Learned estimates of DFT results for real and hypothetical materials:

[ML-DFT-r2SCAN] Ge3N4W in P63, temperature: 300: direction-averaged phonon thermal conductivity of the isotopically pure crystal at 300 K from the Boltzmann transport equation with r2SCAN = 27.0 W/mK
[ML-DFT-r2SCAN] GdGeO16P2Sb3 in P1, at T = 300 K: κ_lat without phonon-isotope scattering = 5.5 W/mK
[ML-DFT-r2SCAN] Ga2S5Sn2 in Pna21, at T = 300 K: κ_lat without phonon-isotope scattering = 1.36 W/mK
[ML-r²SCAN+rVV10] AlBBaSe4 in P4/nbm, at T = 300 K: κ_lat without phonon-isotope scattering = 3.10 W/mK
[ML-DFT-r2SCAN] BeN2Sr2 in I4/mmm: direction-averaged phonon thermal conductivity of the isotopically pure crystal at 300 K from the Boltzmann transport equation with r2SCAN = 8.6 W/mK
[ML-DFT-r2SCAN] O3TiZn in P21/c, temperature: 300: direction-averaged phonon thermal conductivity of the isotopically pure crystal at 300 K from the Boltzmann transport equation with r2SCAN = 3.4 W/mK
[ML-r²SCAN+rVV10] AsBa2BiSr in P6322, at T = 300 K: κ_lat without phonon-isotope scattering = 0.82 W/mK
[ML-DFT-r2SCAN] Ac(SeO4)(OH) in P21/c, at 300 K: κ_lat without phonon-isotope scattering = 1.70 W/mK